A fitted model's guesses for known or invented materials (not first-principles results)

Formula, Theory, Remark, Formation energy [eV/atom]
non-crystalline B₀.₄₆Si₀.₃₃Ti₀.₂₁O₁.₇₇, ML-r2SCAN+rVV10, a learned potential made the glass, -2.83